Estimates, from a fitted model

Columns: ML-estimated band gap [eV]; ML-estimated mean atomic volume [Å³]; ML-estimated formation enthalpy [eV/atom]; ML-estimated highest phonon frequency [cm⁻¹]
CsGdAl6S11 3.53 24.2 -1.6 543
RbMg2BS3Br2 5.00 28.4 -1.5 1000
Hg₂Al₂S₅ 2.68 22.0 -0.8 540
Al0.8Ga0.2Se8Ta4 0.21 21.4 -0.9 381
LiCaAlTe3 2.27 28.6 -1.2 353
NaMnAl3WC4 0.81 11.86 -0.20 832
orthorhombic TaInTe₂O₈ (Pca2₁) 3.83 14.09 -1.8 889
K₃Bi₀.₇₅Sb₀.₂₅ 0.48 43.8 -0.48 134